Surrogate-model predictions

Calculations on CuAu3(110) (Pm-3m) grown on La2TiO5(001) (Pnma) with ML-r2SCAN+rVV10 (remark: this method failed a lab check: work of separation) yield a work of separation of 1.36 J/m².

Calculations on HfB2(10-11) (P6/mmm) grown on Ga4GeO8(20-1) (C2/m) with ML-r2SCAN+rVV10 (remark: this method failed a lab check: work of separation) yield a work of separation of 1.17 J/m².

With ML-r2SCAN+rVV10, we obtain for Ir3Ge7(100) (Im-3m) grown on TiIr3(100) (Pm-3m) a work of separation of 4.15 J/m².

Calculations on Pm-3m TbMg(111) on Pnma GeS(100) with ML-r2SCAN+rVV10 (remark: this method failed a lab check: work of separation) yield a work of separation of 2.49 J/m².